At the ML-DFT (r2SCAN) level, the (100) surface plane of B$_{2}$RaS$_{4}$ (space group P2$_{1}$/c) shows a predicted surface bandgap E$_{g}$ of 2.95 eV.
At the ML-r2SCAN+rVV10 level, Cs$_{2}$PS$_{5}$ (space group P1) (for T = 300 K) shows a coherences' conductivity κ$_{C}$ as a percentage of total lattice thermal conductivity of 24.2.
At the ML-DFT (r2SCAN) level, Ti$_{6}$RhP (titanium rhodium phosphide) (space group Pm-3) shows a DOS at the Fermi level of 1.04 per eV per atom.
At the ML-r2SCAN + SOC level, K$_{3}$Nd$_{2}$ScSe$_{6}$ (potassium neodymium scandium selenide) (space group C2/m) shows a SOC-induced conduction-band spin splitting of 0.0 meV.
According to ML-r2SCAN and r2SCAN+rVV10, AlAsCdSe (space group R3m) has a max. polar LO freq. of 391 cm⁻¹.
At the ML-DFT (r2SCAN) level, Y6NbCo9Si3 (space group P6mm) shows a speed of sound (transverse waves) of 2.95 km/s.
At the ML-r2SCAN+rVV10 shifted to the HSE06 gap level, C16H24CdN8O8 (space group P-1) shows a zero-frequency electronic birefringence Δn(0) of 0.35.
At the ML-DFT (r2SCAN) level, Sc4Ir3Zn (space group I4/mmm) shows a formation energy per atom including spin-orbit coupling of -0.91 eV per atom.